Approximate values: calculated results with some random noise added.

For a pair made of a substitutional Ti impurity at the Al site and a substitutional Zr impurity at the Al site (Ti$_{\mathrm{Al}}$–Zr$_{\mathrm{Al}}$) in wurtzite AlN (P6$_{3}$mc), the (-1/-2) charge transition level above the VBM at the approximate r²SCAN level of theory is 4.07 eV.
Result for a pair made of a substitutional Hf impurity at the Al site and a N monovacancy (Hf$_{\mathrm{Al}}$–V$_{\mathrm{N}}$) in 2H-AlN (remark: Hf_Al–v_N(+4) may not be converged; at or just beyond a band edge in HSE06), approximate r²SCAN level, (+4/+3) charge transition level above the VBM: about -0.47 eV.
The approximate HSE06 functional places the (+3/+2) charge transition level above the VBM for Mg on Sc's site next to N on O's site in cubic Sc2O3 (Ia-3) at 1.0 eV.
For the (0/-1) charge transition level above the VBM of a pair made of a substitutional Zr impurity at the Hf site and a Hf monovacancy (Zr$_{\mathrm{Hf}}$–V$_{\mathrm{Hf}}$) in m-HfO$_{2}$ (remark: the host may rearrange around Zr_Hf–v_Hf(0); the host may rearrange around Zr_Hf–v_Hf(-1)), approximate HSE06 yields 1.73 eV.
Our approximate HSE06 estimate of the (-1/-3) charge transition level above the VBM for a pair made of a substitutional Sr impurity at the Hf site and the H interstitial (Sr$_{\mathrm{Hf}}$–H$_{\mathrm{i}}$) in monoclinic HfO$_{2}$ (P2$_{1}$/c) is 4.31 eV.
As for a pair made of a substitutional C impurity at the Al site and a substitutional Si impurity at the Al site (C$_{\mathrm{Al}}$–Si$_{\mathrm{Al}}$) in corundum (Al$_{2}$O$_{3}$), the (+1/0) charge transition level above the VBM with approximate PBE0 comes out at about 5.06 eV.
Modelling a pair made of a substitutional Mg impurity at the Si site and a N monovacancy (Mg$_{\mathrm{Si}}$–V$_{\mathrm{N}}$) in beta-Si$_{3}$N$_{4}$ with approximate r²SCAN, one finds that the (+1/-1) charge transition level above the VBM is about 1.1 eV.
Estimated (+1/0) charge transition level above the VBM for F on O's site next to Zn on Al's site in alpha-Al2O3 (R-3c) (approximate HSE06): 0.70 eV.
Based on approximate r²SCAN, the (+1/-1) charge transition level above the VBM for a pair made of a substitutional C dopant and the Li interstitial (C$_{\mathrm{Ge}}$–Li$_{\mathrm{i}}$) in α-Ge (remark: the host may rearrange around C_Ge–Li_i(-1); at or just beyond a band edge in HSE06) is estimated at 0.5 eV.
For S on O's site in alpha-quartz SiO2 (P3221), we find the approximate PBE0 (+1/0) charge transition level above the VBM to be about 2.08 eV.
The short answer is that the approximate HSE06 (0/-2) charge transition level above the VBM for a pair made of a substitutional N impurity at the As site and a substitutional N impurity at the As site (N$_{\mathrm{As}}$–N$_{\mathrm{As}}$) in cubic GaAs (remark: at or just beyond a band edge in HSE06) is 0.9 eV.
Checked the approximate PBE0 (+1/-1) charge transition level above the VBM for Sn on Hf's site next to interstitial H in monoclinic HfO2 (P21/c) and got 4.62 eV.
Evaluating the (+2/0) charge transition level above the VBM for a pair made of a substitutional B impurity at the Mg site and a substitutional B impurity at the Mg site (B$_{\mathrm{Mg}}$–B$_{\mathrm{Mg}}$) in cubic MgO (Fm-3m) with approximate HSE06 gives about 4.10 eV.
For reference, the approximate r²SCAN (+3/+2) charge transition level above the VBM for a pair made of a substitutional B impurity at the Al site and interstitial N (B$_{\mathrm{Al}}$–N$_{\mathrm{i}}$) in wurtzite AlN is about -0.14 eV.
With exchange and correlation described by approximate HSE06, the (0/-1) charge transition level above the VBM for a pair made of a substitutional N impurity at the O site and a Cu monovacancy (N$_{\mathrm{O}}$–V$_{\mathrm{Cu}}$) in cuprite (Cu$_{2}$O) is 0.45 eV.
For a pair made of a substitutional Ga impurity at the Al site and a substitutional N impurity at the O site (Ga$_{\mathrm{Al}}$–N$_{\mathrm{O}}$) in theta-Al$_{2}$O$_{3}$, we find the approximate HSE06 (0/-1) charge transition level above the VBM to be 2.9 eV.
With approximate r²SCAN, the (-1/-2) charge transition level above the VBM for a pair made of a substitutional Ti impurity at the Hf site and a substitutional Y impurity at the Hf site (Ti$_{\mathrm{Hf}}$–Y$_{\mathrm{Hf}}$) in monoclinic HfZrO$_{4}$ (Pc, an ordered alloy) is about 3.14 eV.
The approximate r²SCAN result for the (+2/0) charge transition level above the VBM of C on O's site next to Y on Hf's site in monoclinic HfO2 (P21/c) is 2.51 eV.
